About these data: all values are estimated by a machine-learned model of the named method and are neither calculated nor measured. Some random noise has been added.

What does ML-estimated r2SCAN give for the minimum segregation energy (interface minus semiconductor interior, at the most favourable site) of Be on a host lattice site at the plane of contact between Hf₀.₇Al₀.₃O₁.₅₉N₀.₁₈ and SiGe(001) (remark: an idealized interface; a learned potential made the glass)? -1.07 eV.
Result for Ru at an interstitial site at the interface of SiGe(110) with an overlayer of HfN (remark: an idealized interface), ML-estimated r2SCAN level, best-site segregation energy: about -1.8 eV.
At the ML-estimated r2SCAN level, the segregation energy per atom (most stable interface position minus a position inside the semiconductor) for the N_i defect at the buried interface of LaGe-covered Ge(001) (remark: an idealized interface) is -3.7 eV.
ML-estimated r2SCAN segregation energy (dopant energy at the best interface site minus that inside the semiconductor) for the Zr interstitial placed at the Mo₃Ge-on-Si(001) interface (remark: an idealized interface): -3.17 eV.
Method: ML-estimated r2SCAN; property: segregation energy (negative when the best interface site is more stable than a site inside the semiconductor); structure: a single H interstitial at the interface that SiGe(001) forms with V₃Si (remark: an idealized interface); value: -1.7 eV.
If ML-estimated r2SCAN is used for interstitial W located at the Si(111)/ZrIr₃ boundary (remark: an idealized interface), the resulting segregation energy (best interface site versus semiconductor bulk, negative values favour pile-up) is -2.5 eV.
The interfacial segregation energy obtained with ML-estimated r2SCAN for a single Ag interstitial at the interface of Li on Ge(001) (remark: an idealized interface) is about -1.33 eV.
With exchange and correlation described by ML-estimated r2SCAN, the interface segregation energy (lowest-energy interface site minus semiconductor bulk site) for the AuGa/SiGe(110) heterointerface hosting one H atom in an interstitial position (remark: an idealized interface) is -1.84 eV.
If ML-estimated r2SCAN is used for one W atom in an interstitial position in the interfacial region of Yb₃Ge₅/Si(111) (remark: an idealized interface), the resulting segregation energy is -0.84 eV.
